Approximate values from a learned model for real and hypothetical materials:

Calculations on the VNi₂Ga/O-terminated diamond (001) contact with ML-r²SCAN yield an interface energy of -2.63 J/m².
With ML-r²SCAN+rVV10 with HSE06 band edges, we obtain for a film of NaLuS₂ (10-14) on Si₂CN₄ (100) a valence offset (film less substrate) of 0.74 eV.
Calculations on Sr₀.₇₉La₀.₂₁O₁.₁₀₅ glass with ML-r²SCAN+rVV10 (remark: a learned potential made the glass) yield a density of 4.74 g/cm³.
With ML-r²SCAN, we obtain for La₄GeN₂ (1 1 0) [Cmcm] a work function of 2.42 eV.
With ML-r²SCAN+rVV10, we obtain for Rb₃Au₃I₈ (1 1 0) [C2/c] an ionization potential of 5.78 eV.
Calculations on La₂NiGa₂ [C2/m] with ML-r²SCAN yield a formation energy of -0.58 eV/atom.
With ML-HSE06, we obtain for Ca₃Zr₂Al₂RuO₁₂ [P-1] an electronic permittivity of 4.00.
With ML-r²SCAN, we obtain for CaO (2 1 1) [Pm-3m] an ionization potential of 4.04 eV.